Estimated by a model fitted to DFT

| Compound | Symmetry | Case | Method | Result |
|---|---|---|---|---|
| monoclinic HfO2 | P21/c | nearest-neighbor pair of a copper atom at an interstitial site and a hafnium vacancy | ML-predicted HSE06 | energy lowering upon pairing, v_Hf(0) + Cu_i(+2) → v_Hf–Cu_i(+2) 1.86 eV |
| cubic BN | - | W_B substitutional defect as a nearest neighbour of substitutional C on the N site | estimated HSE06 | association energy for C_N(-1) + W_B(+2) → C_N–W_B(+1) 2.46 eV |
| germanium | - | Ge at an interstitial site and C on the Ge sublattice side by side | ML-HSE06 | binding energy, neutral complex from neutral partners 1.18 eV |
| cubic ZnS | - | substitutional C on the S site and Al occupying one Zn site on neighbouring sites | ML-predicted HSE06 | binding energy for E_F pinned at the conduction band's bottom 1.51 eV |
| α-Al2O3 | R-3c | N on O's site next to W on Al's site | ML-estimated HSE06 | binding energy for N_O(0) + W_Al(+3) → N_O–W_Al(+3) 0.36 eV |
| β-Ga2O3 | - | nearest-neighbour configuration of C substituting for Ga and the N interstitial | ML-estimated HSE06 | binding energy (positive if they attract) (C_Ga(+1) + N_i(+1) → C_Ga–N_i(+2)) 1.36 eV |
| rutile (TiO2) | - | Ti monovacancy with O at a site normally held by Ti as its nearest neighbour | estimated HSE06 | complex binding energy, O_Ti(+2) + v_Ti(0) → O_Ti–v_Ti(+2) 0.63 eV |
| quartz-type GeO2 | - | C at a site normally held by Ge in the first coordination shell of an extra Co atom between lattice sites | surrogate HSE06 | binding energy, neutral complex from neutral partners 1.23 eV |
| α-quartz SiO2 | P3221 | vacancy of O next to interstitial H | ML-HSE06 | binding energy (positive if they attract) (between neutral defects) 1.08 eV |
| bulk 2H-WSe2 | - | 1NN complex of Re at a site normally held by W with one C atom in place of a host Se atom | surrogate HSE06 | binding energy (positive if they attract) (Fermi level at the conduction band's bottom) 0.62 eV |
| 3C-SiC | F-43m | first-neighbour pair formed by interstitial Ni and a single Sb atom replacing Si | surrogate HSE06 | binding energy of the complex formed via Sb_Si(+1) + Ni_i(0) → Sb_Si–Ni_i(+1) 0.04 eV |
| baddeleyite (ZrO2) | - | C_O substitution next to In at a Zr site | ML-estimated HSE06 | binding energy (attraction positive) for C_O(+6) + In_Zr(-1) → C_O–In_Zr(+5) 1.72 eV |
| InGaZnO4 | P2/m | Be_In substitution next to a Zr atom occupying an In site, an ordered alloy | estimated HSE06 | binding energy evaluated at the conduction band's bottom 0.5 eV |
| wurtzite BeO | - | nearest-neighbour pair of an extra Cl atom between lattice sites and substitutional Nb on the Be site | estimated HSE06 | binding energy associated with Nb_Be(+1) + Cl_i(0) → Nb_Be–Cl_i(+1) 1.41 eV |
| wurtzite GaN | - | single Co interstitial as a nearest neighbour of In occupying one Ga site | ML-predicted HSE06 | binding energy for In_Ga(0) + Co_i(+2) → In_Ga–Co_i(+2) 0.02 eV |
| Hf0.5Zr0.5O2 in hafnia's polar orthorhombic form, with Hf and Zr in alternate (001) planes | - | P_Zr-Y_Hf complex | ML-predicted HSE06 | binding energy of the pair in charge state +1 0.65 eV |